Machine-learning estimates, not calculations

We ran ML-r2SCAN+rVV10 on NiSi$_{2}$ (110) (Fm$\bar{3}$m) on TiGa$_{3}$ (001) (I4/mmm) and found that its work of separation is 2.91 J/m².
When In (110) (I4/mmm) on Zr (0001) (P6$_{3}$/mmc) is calculated with ML-r2SCAN+rVV10, the work of separation is 2.56 J/m².
We ran ML-r2SCAN+rVV10 on Bi$_{2}$Ir$_{2}$O$_{7}$ (111) (Fd$\bar{3}$m) on Ta (111) (Im$\bar{3}$m) and found that its work of separation is 4.34 J/m².
When Pnma CaSnO3(010) on Cmc21 Rb2Se3(010) is calculated with ML-r2SCAN+rVV10, the work of separation is 0.81 J/m².
We ran ML-r2SCAN+rVV10 on Cu$_{2}$GeS$_{3}$ (010) (Cc) on K$_{2}$O (111) (Fm$\bar{3}$m) and found that its work of separation is 0.45 J/m².
We ran ML-r2SCAN+rVV10 on TaN (11$\bar{2}$0) (P$\bar{6}$2m) on NbFeSb (110) (F$\bar{4}$3m) (remark: this method failed a lab check: work of separation) and found that its work of separation is 2.28 J/m².
When TiW (110) (Fd$\bar{3}$m) [bcc (110)] on Rb$_{2}$ZnCl$_{4}$ (010) (Pnma) is calculated with ML-r2SCAN+rVV10 (remark: this method failed a lab check: work of separation), the work of separation is 0.73 J/m².
We ran ML-r2SCAN+rVV10 on Pnnm NiSb2(010) on P21/c NdS2(100) (remark: this method failed a lab check: work of separation) and found that its work of separation is 0.71 J/m².
We ran ML-r2SCAN+rVV10 on BAsO$_{4}$ (100) (I$\bar{4}$) on Ag$_{2}$SiO$_{3}$ (001) (P2$_{1}$2$_{1}$2$_{1}$) and found that its work of separation is 1.67 J/m².
We ran ML-r2SCAN+rVV10 on Pt$_{2}$B (0001) (P6$_{3}$/mmc) on HgF$_{2}$ (111) (Fm$\bar{3}$m) (remark: this method failed a lab check: work of separation) and found that its work of separation is 1.51 J/m².
We ran ML-r2SCAN+rVV10 on Pbcn Rh2S3(100) on Pca21 PtGeSe(010) and found that its work of separation is 1.18 J/m².
We ran ML-r2SCAN+rVV10 on NiMnSb (100) (F$\bar{4}$3m) on MgAg (100) (Pm$\bar{3}$m) and found that its work of separation is 2.37 J/m².
When Co$_{2}$Si (001) (Pnma) on SrAu$_{2}$O$_{4}$ (100) (I4$_{1}$/a) is calculated with ML-r2SCAN+rVV10 (remark: this method failed a lab check: work of separation), the work of separation is 3.07 J/m².
We ran ML-r2SCAN+rVV10 on PdTe (0001) (P6$_{3}$/mmc) on Ta$_{3}$AlC$_{2}$ (0001) (P6$_{3}$/mmc) and found that its work of separation is 3.38 J/m².
We ran ML-r2SCAN+rVV10 on Fd-3m ZrMo2(111) on Pmmn Cu3Ge(100) and found that its work of separation is 3.79 J/m².
We ran ML-r2SCAN+rVV10 on Ag(111) on LiF(110) (rock salt structure) (remark: this method failed a lab check: a work of adhesion's change between two substrates) and found that its work of separation is 0.47 J/m².
We ran ML-r2SCAN+rVV10 on ScS (100) (Fm$\bar{3}$m) on Sr$_{2}$Sn (100) (Pnma) (remark: this method failed a lab check: work of separation) and found that its work of separation is 0.59 J/m².
We ran ML-r2SCAN+rVV10 on Hf (10$\bar{1}$1) (P6$_{3}$/mmc) on SrHg (111) (Pm$\bar{3}$m) and found that its work of separation is 2.03 J/m².
When Ca(111) on B-ended VB2(0001) (aluminium diboride structure) is calculated with ML-r2SCAN+rVV10 (remark: this method has passed no lab check, and failed one on pairs that react), the work of separation is 3.28 J/m².
We ran ML-r2SCAN+rVV10 on Pm-3m Sc3InN(110) on Pnma CaTiO3(001) (remark: this method failed a lab check: work of separation) and found that its work of separation is 1.75 J/m².
When PtSe$_{2}$ (0001) (P$\bar{3}$m1) on Ba$_{3}$As$_{2}$O$_{8}$ (0001) (R$\bar{3}$m) is calculated with ML-r2SCAN+rVV10 (remark: this method failed a lab check: work of separation), the work of separation is 0.28 J/m².
When DyH$_{2}$ (110) (Fm$\bar{3}$m) on SrTl (100) (Pm$\bar{3}$m) is calculated with ML-r2SCAN+rVV10, the work of separation is 1.13 J/m².
We ran ML-r2SCAN+rVV10 on ZrH$_{2}$ (101) (I4/mmm) on YNi$_{2}$ (110) (Fd$\bar{3}$m) and found that its work of separation is 2.72 J/m².
When TiAl (001) (P4/mmm) on ThCl$_{4}$ (001) (I4$_{1}$/amd) is calculated with ML-r2SCAN+rVV10 (remark: this method failed a lab check: work of separation), the work of separation is 1.16 J/m².